Estimates, from a fitted model

Columns: ML-estimated volume per atom [Å^3]; ML-estimated energy of formation [eV/atom]; ML-estimated polycrystalline Young's modulus [GPa]
CsAs2SeO3F5 = 17.83 -1.87 24.0
Ca7Bi3O14 = 13.99 -2.43 142
Cd(SeH)Br = 22.8 -0.60 26.6
PrC₆H₄Br₂N₂ = 15.05 -0.35 22.5
NaGaSb$_2$ = 27.6 -0.30 43.1
Sc$_{0.92}$Y$_{0.08}$H$_2$ = 9.57 -0.71 152
Y$_7$La$_2$Au$_2$ = 30.3 -0.38 53
Pr$_3$Al$_{29}$Si$_4$B$_{10}$ = 15.29 -0.23 154